These notes report only estimates from a machine-learned model of what the named methods would give, not calculations or measurements. Some random noise has been added.

Checked the ML-predicted DFT (r2SCAN) relaxed separation work (lower of the values for leaving the impurity on the film or on the substrate) for Ag(001) on anti-anatase-structured Mo2N(001) with 1.2e15 Cl atoms per square centimetre between them (remark: not checked against measurements) and got 1.45 J/m².
Property: relaxed separation work (lower of the values for leaving the impurity on the film or on the substrate); system: Cu(111) bonded to Fe2P-structured Pd2Si(0001) with B impurities at 9.7e14 cm⁻² in between (remark: not checked against measurements); ML-predicted DFT (r2SCAN) value: about 2.49 J/m².
If you need the relaxed adhesion energy (work per area to split the interface, minimized over which surface keeps the impurity) for Cu(001) on SiO2(101) (α-cristobalite type) with H at an areal density of 4.9 nm^-2 between them (remark: not checked against measurements), ML-predicted DFT (r2SCAN) gives 0.1 J/m².
In ML-predicted DFT (r2SCAN), the relaxed work of separation associated with Ru-terminated caesium chloride-structured RuSi(111) covered first with B at an areal density of 2.7 nm^-2 and then with Na(110) (remark: not checked against measurements) is about 1.4 J/m².
